Estimated by a model fitted to DFT

ML-predicted r²SCAN+rVV10 predicts that F-43m GaAs(100) on P-4m2 AlInAs2(100) [zincblende (110)] has a work of interfacial separation of 0.95 J/m2. ML-predicted r²SCAN+rVV10 predicts that NaCl(100) (Fm-3m) deposited on ZnGa2Se4(100) (I-4) has a work of interfacial separation of 0.16 J/m2. ML-predicted r²SCAN+rVV10 gives Pm-3m LaMg(111) on Ibam Ba2ZnAs2(010) (remark: this method failed a lab check: work of separation) a work of interfacial separation of 0.97 J/m2. ML-predicted r²SCAN+rVV10 predicts that Na(100) (Im-3m) deposited on Ni(100) (Fm-3m) has a work of interfacial separation of 1.54 J/m2. ML-predicted r²SCAN+rVV10 gives P4/mmm FePt(100) on Ia-3 Dy2O3(110) (remark: this method failed a lab check: work of separation) a work of interfacial separation of 2.13 J/m2. ML-predicted r²SCAN+rVV10 predicts that ScNi2(100) (Fd-3m) deposited on Co(100) (Fm-3m) has a work of interfacial separation of 4.39 J/m2. ML-predicted r²SCAN+rVV10 gives YbSi2(11-20) (P6/mmm) deposited on Ru5Si3(010) (Pbam) a work of interfacial separation of 3.63 J/m2. ML-predicted r²SCAN+rVV10 predicts that Sb2Te(0001) (P-3m1) deposited on ZrW2(110) (Fd-3m) has a work of interfacial separation of 2.89 J/m2. ML-predicted r²SCAN+rVV10 gives P63/mmc Dy(0001) on P42/mnm IrO2(110) a work of interfacial separation of 5.87 J/m2. ML-predicted r²SCAN+rVV10 gives Hf2S(10-12) (P6_3/mmc) deposited on KO(010) (Cmce) (remark: this method failed a lab check: work of separation) a work of interfacial separation of 1.98 J/m2. ML-predicted r²SCAN+rVV10 predicts that TiAl(101) (P4/mmm) deposited on ZrO2(111) (Fm-3m) (remark: this method failed a lab check: work of separation) has a work of interfacial separation of 1.83 J/m2. ML-predicted r²SCAN+rVV10 gives K2S3(110) (Cmc2_1) deposited on BaPdS2(110) (Cmcm) a work of interfacial separation of 0.48 J/m2. ML-predicted r²SCAN+rVV10 predicts that Cu(111) (Fm-3m) deposited on KCl(100) (Fm-3m) (remark: this method failed a lab check: work of separation) has a work of interfacial separation of 0.34 J/m2. ML-predicted r²SCAN+rVV10 predicts that Zr2InN(0001) (P6_3/mmc) deposited on Sr2TiO4(110) (I4/mmm) (remark: this method failed a lab check: work of separation) has a work of interfacial separation of 1.82 J/m2. ML-predicted r²SCAN+rVV10 predicts that Fm-3m Co2MnGa(100) on P4/mmm CuAu(001) has a work of interfacial separation of 4.35 J/m2. ML-predicted r²SCAN+rVV10 gives Pm-3m TbMg(110) on Fm-3m ZrN(100) a work of interfacial separation of 1.93 J/m2. ML-predicted r²SCAN+rVV10 gives Ti5Te4(110) (I4/m) deposited on SrO(100) (Fm-3m) (remark: this method failed a lab check: work of separation) a work of interfacial separation of 0.72 J/m2. ML-predicted r²SCAN+rVV10 gives Nb3Pt(110) (Pm-3n) deposited on YPd3(100) (Pm-3m) a work of interfacial separation of 4.34 J/m2. ML-predicted r²SCAN+rVV10 gives BaAgP(10-12) (P6_3/mmc) deposited on As2SO6(001) (P2_12_12) a work of interfacial separation of 0.76 J/m2. ML-predicted r²SCAN+rVV10 predicts that Pt(111) on NbC(001) (remark: this method has passed no lab check, and failed one on pairs that react) has a work of separation (WoS) of 3.24 J/m2. ML-predicted r²SCAN+rVV10 gives ZrH2(112) (I4/mmm) deposited on Ru4Si3(001) (Pnma) a work of interfacial separation of 2.83 J/m2. ML-predicted r²SCAN+rVV10 predicts that TiAl(101) on PdCoO2(01−12) (delafossite structure) (remark: this method has passed no lab check, and failed one on pairs that react) has a work of separation (WoS) of 3.55 J/m2. ML-predicted r²SCAN+rVV10 gives Im-3m Ta(110) on F-43m BP(110) (remark: this method failed a lab check: work of separation) a work of interfacial separation of 4.51 J/m2. ML-predicted r²SCAN+rVV10 predicts that P-31c Ti6O(10-10) on I41/amd NbBO4(110) (remark: this method failed a lab check: work of separation) has a work of interfacial separation of 3.49 J/m2. ML-predicted r²SCAN+rVV10 predicts that YN(100) (Fm-3m) deposited on CsCuO(100) (Cmcm) has a work of interfacial separation of 0.8 J/m2. ML-predicted r²SCAN+rVV10 predicts that WB(112) (I4_1/amd) deposited on Cu(110) (Fm-3m) has a work of interfacial separation of 3.34 J/m2. ML-predicted r²SCAN+rVV10 predicts that Y(0001) on TiAl-terminated Ti3AlN(001) (remark: this method has passed no lab check, and failed one on pairs that react) has a work of separation (WoS) of 2.49 J/m2. ML-predicted r²SCAN+rVV10 predicts that Co(0001) on B-terminated MgB2(10−14) (remark: this method has passed no lab check, and failed one on pairs that react) has a work of separation (WoS) of 2.96 J/m2. ML-predicted r²SCAN+rVV10 predicts that Mo2C(101) (Pbcn) deposited on Li(110) (Im-3m) has a work of interfacial separation of 2.47 J/m2. ML-predicted r²SCAN+rVV10 gives SrZn2P2(0001) (P-3m1) deposited on YSF(0001) (P6_3/mmc) a work of interfacial separation of 0.81 J/m2. ML-predicted r²SCAN+rVV10 gives PdHg(101) (P4/mmm) deposited on ThP(100) (Fm-3m) a work of interfacial separation of 1.91 J/m2. ML-predicted r²SCAN+rVV10 predicts that Pmmn Cu3Al(001) on Pnma Li3PO4(110) (remark: this method failed a lab check: work of separation) has a work of interfacial separation of 0.67 J/m2.